Values estimated by a neural network for possibly hypothetical materials:

Formula; Space group; Functional; Largest principal plasma frequency [eV]
MnRhPt₂; #123; ML-r²SCAN; 5.61